{"formula": "Nb4As3", "sg": "No. 63", "xc": "ML-DFT-r2SCAN", "real part of the dielectric function at 633 nm": 2}
{"formula": "CrCuAl2", "sg": "No. 123", "xc": "ML-DFT-r2SCAN", "real part of the dielectric function at 633 nm": 4}
{"formula": "TiMn4Al8", "sg": "R-3m", "xc": "ML-DFT-r2SCAN", "real part of the dielectric function at 633 nm": 0}
{"formula": "Ba6Na2Al12Cu3Pd3", "sg": "No. 6", "xc": "ML-DFT-r2SCAN", "real part of the dielectric function at 633 nm": -2}